ML-r2SCAN+rVV10 gives glassy La0.75Si0.18Lu0.07OxNy (N/(N+O) = 0.34) (remark: a learned potential made the glass) a density (d) of 6.1 g/cm^3.
ML-DFT (r2SCAN) predicts that Ba3 Bi6 O15 W1 [Pnma, orthorhombic] has a bulk modulus of 50 GPa.
ML-hybrid DFT (HSE06) predicts that the (01-12) surface of RbYTe2 [R-3m] (from the bulk band edges) has a VBM depth below vacuum of 4.7 eV.
ML-hybrid DFT (HSE06) predicts that W replacing Ca (WCa) in Ca2 O10 Si2 Sn1 Ti1 [P-1, triclinic] (remark: further charges may be stable) has a transition level ε(+/0) measured from the VBM of 4.3 eV.
ML-DFT (r2SCAN) predicts that C2 Hf2 Na1 O2 Ta1 [R-3m, rhombohedral] has a bulk modulus of 174 GPa.
ML-HSE06 with spin–orbit coupling gives the Ga0.375In0.625P/GaP0.625As0.375 heterojunction on a (001) GaAs substrate (remark: this method failed a lab check) a valence band step from GaAs0.375P0.625 to In0.625Ga0.375P of -0.2 eV.
ML-hybrid DFT (HSE06) predicts that Cl replacing O (ClO) in ordered Hg0.5Cd0.5O [R-3m, rhombohedral] (remark: further charges may be stable) has a transition level ε(+/0) measured from the VBM of 1.8 eV.
an ML model of a dielectric-dependent hybrid with spin–orbit coupling gives the β-Ga1.5Al0.5O3/β-Al1.25In0.5Ga0.25O3 heterojunction on a (010) β-Al0.25Ga1.75O3 substrate (remark: this method failed a lab check) a valence band step from β-Al1.25In0.5Ga0.25O3 to β-Al0.5Ga1.5O3 of 0.2 eV.
ML-r2SCAN+rVV10 predicts that glassy Ge36Sb23Se20Te21 (remark: a learned potential made the glass) has a density (d) of 5.4 g/cm^3.
ML-DFT (r2SCAN) gives BaFe2O4 (barium monoferrite) [P63/m, hexagonal] a static k value of 13.
ML-DFT (r2SCAN) gives Ag4 Cl4 F4 Pt1 Te1 [P21/m, monoclinic] a static k value of 11.
ML-DFT (r2SCAN) gives the (0001) F6 Mn2 Ru1 surface [P-31m, trigonal] a VBM depth below vacuum of 5.1 eV.
ML-r2SCAN+rVV10 predicts that the (110) surface of Ag2HgSiTe2Se2 [C2] has a surface energy of 0.4 J m-2.
ML-r2SCAN+U gives Mg1 Mn1 O6 Rh2 [P21/c, monoclinic] an estimated bandgap of 0.8 eV.
ML-r2SCAN+rVV10 with HSE06 band edges gives the IrO2(110)–1L-MoSi2N4 interface (remark: this method failed a lab check) a Schottky barrier height for electrons of 1.6 eV.
ML-DFT (r2SCAN) gives a neutral vacancy on the H sublattice (VH) in C11H12N4S2 [P-1, triclinic] (in the hydrogen-rich limit) a ΔE_f of 1.8 eV.
ML-DFT (r2SCAN) predicts that the (010) surface of Mg6RhAu5 [Cmmm] has a work function φ of 4.1 eV.
an ML model of a dielectric-dependent hybrid with spin–orbit coupling predicts that the β-Al1.25In0.25Ga0.5O3/β-In0.25Al0.75GaO3 heterojunction on a (010) β-Al1.25Ga0.75O3 substrate (remark: this method failed a lab check) has a valence band step from β-Al0.75In0.25GaO3 to β-Al1.25In0.25Ga0.5O3 of -0.2 eV.
ML-DFT (r2SCAN) gives ordered Ti0.5Hf0.5O2 [Pmn21, orthorhombic] a static k value of 59.
ML-r2SCAN+rVV10 predicts that amorphous Pb68Al32 oxynitride with 44% N (remark: a learned potential made the glass) has a density (d) of 6.8 g/cm^3.
ML-RPBE gives the (001) ordered CaTe0.5Se0.5 surface [P4/mmm, tetragonal] an adsorption energy of atomic carbon at the GGA-RPBE level of 4.7 eV.
ML-r2SCAN+rVV10 gives B3 Hg1 K2 N2 Pu1 [C2, monoclinic] a bulk modulus of 41 GPa.
ML-r2SCAN+rVV10 with HSE06 band edges gives a film of La2Hf2O7(110) (Fd-3m) on CdS(11-20) (P63mc) a valence band step from CdS to La2Hf2O7 of -0.9 eV.
ML-DFT (r2SCAN) predicts that the (10-1) O1 S5 Y6 surface [C2/m, monoclinic] has a surface energy of 0.7 J m-2.